Estimated by a model fitted to DFT

{"compound": "Ce(001) on Nb-ended NbB2(0001) (aluminium diboride structure)", "method": "ML-predicted r2SCAN+rVV10", "remark": "this method has passed no lab check, and failed one on pairs that react", "work of separation [J/m²]": 3.37}
{"compound": "yttrium(0001) on a tantalum pentoxide (100) substrate", "method": "ML-predicted r2SCAN+rVV10", "remark": "this method failed a lab check: a work of adhesion's change between two substrates", "work of separation [J/m²]": 2.42}
{"compound": "CuAl(10-1) deposited on platinum manganese (001)", "method": "ML-predicted r2SCAN+rVV10", "work of separation [J/m²]": 3.36}
{"compound": "I4/m Ti4O5(100) on I4/m Ta4N5(100)", "method": "ML-predicted r2SCAN+rVV10", "work of separation [J/m²]": 4.39}
{"compound": "ScNi2(100) deposited on HgIn(11-20)", "method": "ML-predicted r2SCAN+rVV10", "work of separation [J/m²]": 2.59}
{"compound": "SrMg(110) deposited on molybdenum diphosphide (010)", "method": "ML-predicted r2SCAN+rVV10", "work of separation [J/m²]": 1.98}
{"compound": "gold(111) deposited on xenon(100)", "method": "ML-predicted r2SCAN+rVV10", "remark": "this method failed a lab check: work of separation", "work of separation [J/m²]": 0.27}
{"compound": "Fd-3m Si(111) on I4/mmm Ca4Bi2O(001)", "method": "ML-predicted r2SCAN+rVV10", "work of separation [J/m²]": 1.2}
{"compound": "niobium-tin(110) deposited on Ba3W2O9(01-12)", "method": "ML-predicted r2SCAN+rVV10", "remark": "this method failed a lab check: work of separation", "work of separation [J/m²]": 1.59}
{"compound": "P63/mmc Ti2AlC(0001) on Pm-3m RuAl(100)", "method": "ML-predicted r2SCAN+rVV10", "work of separation [J/m²]": 5.76}
{"compound": "vanadium monoboride (001) deposited on tungsten diselenide (0001)", "method": "ML-predicted r2SCAN+rVV10", "remark": "this method failed a lab check: work of separation", "work of separation [J/m²]": 0.97}
{"compound": "Pd5B2(100) deposited on niobium(100)", "method": "ML-predicted r2SCAN+rVV10", "work of separation [J/m²]": 4.14}